According to ML-r2SCAN0, K6EuF13 [Pnma] has a static k value of 7. At the ML-r2SCAN level, pyrochlore Ca2Nb2O7 shows a static k value of 134. At the ML-r2SCAN level, Ta2VGe3B3O18 [P-1] shows a static k value of 16. According to ML-r2SCANh, Ba3CaGeC3N8 [I-4m2] has a static k value of 13. According to ML-r2SCANh, Ba2In2O5 [Ima2] has a static k value of 14. At the ML-r2SCAN level, BaZn2(PO4)2 [P-3] shows a static k value of 8. According to ML-r2SCAN, BPH [P63mc] has a static k value of 6.2. According to ML-r2SCAN, FrPdIO6 [P312] has a static k value of 8. According to ML-r2SCAN, AuFeS2 [R-3m] has a static k value of 18. At the ML-r2SCAN+U+rVV10 and HSE06 level, Sr3(PO4)2·8H2O [C2/m] shows a static k value of 7. According to ML-r2SCAN, HoGa31O48 [P1] has a static k value of 14. According to ML-r2SCAN and r2SCAN+rVV10, La2SnI2 [P-3m1] has a static k value of 23. At the ML-r2SCAN and r2SCAN+rVV10 level, Sr6SnSe3S5 [Cmmm] shows a static k value of 12. According to ML-r2SCAN and HSE06, Mg4SnSi [P4/mmm] has a static k value of 20. At the ML-r2SCAN, with HSE06's ε∞ level, Mg3MoO6 [R-3] shows a static k value of 25. According to ML-r2SCAN+U and HSE06, Lu2Zn7Ga2O13 [P-31m] has a static k value of 11. At the ML-r2SCAN level, chalcopyrite AgGaTe2 shows a static k value of 12. At the ML-r2SCAN level, Nd4SiO8 [P-3m1] shows a static k value of 18. At the ML-r2SCANh level, Rb6GaNi2AsO7 [P-1] shows a static k value of 9. According to ML-r2SCAN, AgAl4O5(OH)3 [R3m] has a static k value of 11. At the ML-r2SCAN level, CaFeAgO3 [P-1] shows a static k value of 12. At the ML-r2SCAN level, C7H7N2O8Pr [P-1] shows a static k value of 5.6. According to ML-r2SCAN+rVV10 and HSE06, PtBr2Cl2 [Cmmm] has a static k value of 7. According to ML-r2SCAN, Al38VN39 [P31m] has a static k value of 9. According to ML-r2SCAN+rVV10, K2ZnSiTe4 [Pc] has a static k value of 9. According to ML-HSE06, CaHf7MgO16 [C2] has a static k value of 17. According to ML-r2SCAN+U and HSE06, CsFeSi2O6 [P1] has a static k value of 7. At the ML-r2SCAN and r2SCAN+rVV10 level, AlGeP [Imm2] shows a static k value of 11. According to ML-r2SCAN, Pb2SnO4 [P42/mbc] has a static k value of 12. According to ML-r2SCAN and HSE06, NiSm2PuO6 [P21/c] has a static k value of 19. At the ML-r2SCAN level, La3Ta2IrI4O10 [P-1] shows a static k value of 20. At the ML-r2SCANh level, Ca3MoO6 [R-3] shows a static k value of 14.